Machine-learning estimates for materials that may not exist:

[ML-HSE06] a-Si₀.₇Y₀.₃O₁.₀₈₄N₀.₅₁ (remark: a learned potential made the glass): estimated bandgap with tail states = 4.56 eV
[ML-r2SCAN+rVV10] amorphous Au65W35 oxide (remark: a learned potential made the glass): Young's modulus = 42.7 GPa